Properties predicted by machine learning for known or invented materials (not simulated directly)

According to ML-r²SCAN, BaBi2O6 (R-3) has a high-frequency dielectric constant ε∞ of 4.1.

According to ML-r2SCAN with HSE06 band edges, HfOs/SiGe(100) (remark: this method failed a lab check) has an electron injection barrier of 0.5 eV.

At the ML-r²SCAN level, nickel containing dissolved iodine at 700 kelvin shows a Gibbs energy of GB segregation of -1.3 eV.

According to an ML model of a learned potential, As17Sb21Te62 glass has a ρ_mass of 5.9 g/cm³.

According to ML-r2SCAN+U, NiSnS2O8 (C2/m) (remark: without LO-TO splitting) has an ω_max(Γ) of 1231 cm^-1.

At the ML-r2SCAN+U level, MoGa2InO6 (C2/c) shows a rigidity modulus of 64 GPa.

At the ML-r²SCAN level, BiHfCd (P4/nmm) shows an enthalpy of formation of -0.1 eV/atom.

At the ML-r²SCAN level, the Ga_Ca + Ca_Ga antisite pair in Ga15La14Ca7 (P6_222) (charge: 0) shows an energy cost of swapping two nearby atoms of 1.4 eV.

At the ML-r²SCAN level, CoWTa5As5 (Cmmm) shows a rigidity modulus of 91 GPa.

At the ML-r²SCAN level, the a-SiO2/boron oxide/a-HfO2 heterostructure (remark: a learned potential made the glass; this method failed a lab check; the HfO2 is largely crystalline) shows a threshold voltage shift ΔVth of -0.14 V.

According to ML-r2SCAN+rVV10 with HSE06 band edges, monolayer h-BN on Ti3C2Cl2 (remark: this method failed a lab check) has an electron injection barrier of 3.6 eV.

According to ML-r2SCAN+rVV10, the (001) surface of Cs3AsS4 (Pnma) (from the bulk band edges) has an ionization energy of 4.4 eV.

At the ML-GGA-PBEsol level, ZnNb4Sc2 (I4/mmm) shows an enthalpy of formation of 0.0 eV/atom.

According to ML-r2SCAN+rVV10 with HSE06 band edges, R-3m LaCuO2(01-12) on I-42d CuGaS2(101), fit 2 has a hole barrier from LaCuO2 into CuGaS2 of -0.8 eV.

At the ML-HSE level, the (010) face of NH4NaCoP2O7·3H2O (Cc) (from the bulk band edges) shows an ionization energy of 6.4 eV.

At the ML-r2SCAN+U level, Ta2NiTe2O10 (P1) shows an estimated Eg of 3.2 eV.

According to ML-HSE, a N_O center in WCo2Zn14HfO21 (P2/c) (remark: further charges may be stable) has a (-/0) acceptor level above the valence band of 0.6 eV.

At the ML-r²SCAN level, Al32B14W54 glass (remark: a learned potential made the glass) shows a formation energy E_f of 0.1 eV/atom.

According to ML-r²SCAN, Al2ScTe4 (R-3m) has a bulk modulus B0 of 22 GPa.

According to ML-r2SCAN+rVV10, C11H9N5Zn (P2_13) has an electron band mass of 12 m₀.

According to ML-r²SCAN, HoCo2B2 (I4/mmm) has an intrinsic resistivity at 300 K of 12 uOhm cm.

According to ML-r2SCAN+rVV10, BiAg2CsBr6 (R3) has an effective mass (holes) of 1.0 m₀.

According to ML-r²SCAN, a V_O⁰ center in ordered Mg0.75Hg0.25O (Pmn2_1) (O-rich) has a defect formation enthalpy ΔHf of 3.3 eV.

According to ML-r²SCAN, Cu16SiB16Se31 (P2) has a rigidity modulus of 51 GPa.